| Formula | Symmetry | Case | Theory | Remark | Result |
|---|---|---|---|---|---|
| (01$\bar{1}$2) Ca$_{2}$Sb$_{2}$Te$_{3}$ surface | No. 166 | - | ML-r2SCAN+rVV10 | - | workfunction 4.34 eV |
| Cu$_{3}$Ag$_{2}$Mg$_{8}$ | No. 10 | - | ML-r2SCAN | - | E$_{form}$ -0.09 eV atom⁻¹ |
| YFeC$_{2}$ | No. 38 | neutral vacancy on the yttrium sublattice, Y-rich limit | ML-r2SCAN | - | defect formation enthalpy ΔH$_{f}$ 4.36 eV |
| amorphous Te57B43 oxide | - | - | ML-r2SCAN+rVV10 | a learned potential made the glass | formation energy E$_{f}$ -1.60 eV atom⁻¹ |
| Ibam silicon diselenide (010) contacted by I4/mcm titanium diantimonide (110) | - | - | ML-r2SCAN+rVV10 with HSE06 band edges | this method failed a lab check | electron barrier height 0.82 eV |
| MgCl$_{2}$ | No. 166 | - | ML-r2SCAN+rVV10 | - | hole effective mass m$_{h}$* 2.27 m0 |
| La$_{3}$TiS$_{2}$ | No. 71 | - | ML-r2SCAN+rVV10 | - | E$_{form}$ -1.51 eV atom⁻¹ |
| CsLiSrBr$_{4}$ | No. 11 | - | ML-r2SCAN+rVV10 | - | hole effective mass m$_{h}$* 1.62 m0 |
| Cs$_{3}$AmF$_{8}$ | No. 139 | - | ML-r2SCAN | - | hole effective mass m$_{h}$* 15.8 m0 |
| Fm$\bar{3}$m platinum(111) on top of C2/m bismuth diselenide (10$\bar{1}$) | - | - | ML-r2SCAN+rVV10 | this method failed a lab check | ideal work of separation (W$_{sep}$) 1.95 J/m2 |
| P$\bar{3}$m1 Sm$_{2}$O$_{2}$Se(01$\bar{1}$1) contacted by P6$_{3}$/mmc Zr$_{3}$Al$_{3}$C$_{5}$(0001) | - | - | ML-r2SCAN+rVV10 with HSE06 band edges | this method failed a lab check; 4f levels left out | electron barrier height 0.62 eV |
| titanium ditelluride/tin monoxide monolayer junction | - | - | ML-r2SCAN+rVV10 with HSE06 band edges | this method failed a lab check | electron barrier height 2.67 eV |